Surrogate-model predictions

{"formula": "film of hexagonal CdS(10-10) on Li2S(111)", "xc": "ML-r²SCAN+rVV10", "interface separation energy [J m⁻²]": 0.6}
{"formula": "P4/mmm FeNi(100) on Ia-3 Lu2O3(110)", "xc": "ML-r²SCAN+rVV10", "remark": "this method failed a lab check: work of separation", "interface separation energy [J m⁻²]": 2}
{"formula": "Ni(111)/Ta-terminated Ta2B(001) interface", "xc": "ML-r²SCAN+rVV10", "remark": "this method has passed no lab check, and failed one on pairs that react", "work of interfacial separation per unit area [J m⁻²]": 5.1}
{"formula": "film of CaMg2Sb2(0001) on TlSbTe2(0001)", "xc": "ML-r²SCAN+rVV10", "interface separation energy [J m⁻²]": 0.5}
{"formula": "film of Lu(0001) on AlB2-type YSi2(10-11)", "xc": "ML-r²SCAN+rVV10", "interface separation energy [J m⁻²]": 2.5}
{"formula": "film of TaB2(0001) on W5Si3(101)", "xc": "ML-r²SCAN+rVV10", "interface separation energy [J m⁻²]": 5.1}
{"formula": "P4/mmm FePd(001) on Fm-3m ThSe(100)", "xc": "ML-r²SCAN+rVV10", "interface separation energy [J m⁻²]": 2.7}
{"formula": "I-42m V3S(110) on Pnma PbBr2(100)", "xc": "ML-r²SCAN+rVV10", "remark": "this method failed a lab check: work of separation", "interface separation energy [J m⁻²]": 0.8}
{"formula": "film of Ti8C5(01-15) on LaPd3(111)", "xc": "ML-r²SCAN+rVV10", "interface separation energy [J m⁻²]": 3.3}
{"formula": "film of Zr(0001) on Rb2O(111)", "xc": "ML-r²SCAN+rVV10", "remark": "this method failed a lab check: work of separation", "interface separation energy [J m⁻²]": 0.5}
{"formula": "film of PdSb2(100) on LuNiSb(100)", "xc": "ML-r²SCAN+rVV10", "remark": "this method failed a lab check: work of separation", "interface separation energy [J m⁻²]": 1.8}
{"formula": "film of Ti(0001) on NbSi2(0001)", "xc": "ML-r²SCAN+rVV10", "interface separation energy [J m⁻²]": 4.6}